V3Pt3RhO12F6 (space group P1) was studied in ML-r2SCAN+SOC, where its coefficient α of the linear-in-k spin splitting in the conduction band equals 0.0952 eV Å.